Formula  Symmetry  Case  Functional  Surface energy [J/m2]
V6WRu  I4/mmm  (101) surface  ML-r²SCAN  3.29
BiPb15Se16 (321)  Im-3m  -  ML-r²SCAN  0.27